Surrogate-model predictions

Al-terminated titanium aluminum carbide 312 (0001) (312 MAX structure) with a zinc(0001) overlayer was studied in ML-estimated r²SCAN+rVV10 (remark: this method has passed no lab check, and failed one on pairs that react), where its interface separation energy equals 1.8 J m-2.

Within ML-estimated r²SCAN+rVV10, lanthanum indate (010) (orthorhombic perovskite structure) with a copper(001) overlayer (remark: this method failed a lab check: a work of adhesion's change between two substrates) is found to have an interface separation energy of 2.1 J m-2.

Within ML-estimated r²SCAN+rVV10, the face-centered cubic gold(111)/orthorhombic ZrPtGe(101) interface is found to have a work of separation per unit area of 2.6 J m-2.

the tetragonal iron platinum (001)/hexagonal niobium diboride (0001) interface was studied in ML-estimated r²SCAN+rVV10, where its work of separation per unit area equals 5.9 J m-2.

Within ML-estimated r²SCAN+rVV10, the monoclinic beryllium diphosphide (111̄)/t-ZrO₂(101) interface is found to have a work of separation per unit area of 1.5 J m-2.

Within ML-estimated r²SCAN+rVV10, R-3c Zr3O(10-11) on Fm-3m BaO(100) (remark: this method failed a lab check: work of separation) is found to have a work of separation per unit area of 1.4 J m-2.

the orthorhombic Sr₃Sn₂O₇(100)/orthorhombic silicon diselenide (010) interface was studied in ML-estimated r²SCAN+rVV10, where its work of separation per unit area equals 0.3 J m-2.

Within ML-estimated r²SCAN+rVV10, the C49 zirconium disilicide (001)/rhombohedral Ba₂NF(011̄2) interface (remark: this method failed a lab check: work of separation) is found to have a work of separation per unit area of 0.5 J m-2.

Within ML-estimated r²SCAN+rVV10, the monoclinic molybdenum dioxide (101̄)/cubic boron arsenide (110) interface (remark: this method failed a lab check: work of separation) is found to have a work of separation per unit area of 2.7 J m-2.

Within ML-estimated r²SCAN+rVV10, I4/mmm VNi3(101) on Pm-3m PbTiO3(110) (remark: this method failed a lab check: work of separation) is found to have a work of separation per unit area of 3 J m-2.

Within ML-estimated r²SCAN+rVV10, the hexagonal ZrNi₃(0001)/hexagonal YCu₅(0001) interface is found to have a work of separation per unit area of 3.7 J m-2.

Within ML-estimated r²SCAN+rVV10, the trigonal lanthanum oxide (0001)/β-BaO₂H₂(001) interface is found to have a work of separation per unit area of 0.9 J m-2.

the orthorhombic platinum digermanide (110)/rhombohedral thallium bismuth telluride (011̄2) interface was studied in ML-estimated r²SCAN+rVV10 (remark: this method failed a lab check: work of separation), where its work of separation per unit area equals 0.7 J m-2.

Within ML-estimated r²SCAN+rVV10, the tetragonal MnIr(110)/orthorhombic Ru₂Si(001) interface is found to have a work of separation per unit area of 4.5 J m-2.

the cubic hafnium nitride (100)/cubic calcium sulfide (100) interface was studied in ML-estimated r²SCAN+rVV10 (remark: this method failed a lab check: work of separation), where its work of separation per unit area equals 0.7 J m-2.

Within ML-estimated r²SCAN+rVV10, Pm-3m HoTl(110) on R-3m CsICl2(11-20) (remark: this method failed a lab check: work of separation) is found to have a work of separation per unit area of 1.5 J m-2.

Within ML-estimated r²SCAN+rVV10, Fm-3m Fe3Si(110) on F-43m NdPdBi(110) (remark: this method failed a lab check: work of separation) is found to have a work of separation per unit area of 2.4 J m-2.

R-3m CuAlO2(01-12) on Fd-3m Ge(110) was studied in ML-estimated r²SCAN+rVV10, where its work of separation per unit area equals 0.7 J m-2.

Within ML-estimated r²SCAN+rVV10, the hexagonal zirconium(101̄0)/hexagonal LaCu₂(0001) interface is found to have a work of separation per unit area of 3.3 J m-2.

Within ML-estimated r²SCAN+rVV10, the cubic LuMg(110)/WC-type zirconium monotelluride (101̄0) interface is found to have a work of separation per unit area of 1.6 J m-2.

the tetragonal Nb₅Te₄(100)/cubic perovskite strontium manganite (110) interface was studied in ML-estimated r²SCAN+rVV10 (remark: this method failed a lab check: work of separation), where its work of separation per unit area equals 1.2 J m-2.

the tetragonal dimolybdenum nitride (101)/cubic Co₂MnGa(100) interface was studied in ML-estimated r²SCAN+rVV10, where its work of separation per unit area equals 5.1 J m-2.

the ζ-Fe2N-type ditungsten carbide (111)/face-centered cubic gold(111) interface was studied in ML-estimated r²SCAN+rVV10, where its work of separation per unit area equals 3.4 J m-2.

P63mc AlN(10-10) on Fddd Ag2SO4(111) was studied in ML-estimated r²SCAN+rVV10, where its work of separation per unit area equals 1.7 J m-2.